| Formula | Space group | Method | Result |
|---|---|---|---|
| Im-3m K(110) on P-6m2 WC(11-20) | - | ML-r2SCAN+rVV10 | shortest nearest-neighbour distance across the interface 2.86 angstrom |
| Si₀.₀₃₁₂₅Ge₀.₉₆₈₇₅/Al₀.₀₆₂₅Ga₀.₉₃₇₅As₀.₆₈₇₅P₀.₁₂₅Sb₀.₁₈₇₅ heterojunction on a (001) Si substrate | - | ML-HSE06 + SOC | estimated band gap of the second layer 0.88 eV |
| Ba2 Cr1 O6 Pa1 | No. 87 | ML-r²SCAN | vibrational free energy at 200 K 37.9 meV per atom |
| In₀.₀₆₂₅Al₀.₉₃₇₅Sb/In₀.₂₅Ga₀.₇₅P heterojunction on a (001) AlAs₀.₁₂₅Sb₀.₈₇₅ substrate | - | ML-HSE06 + SOC | estimated band gap of the second layer 0.471 eV |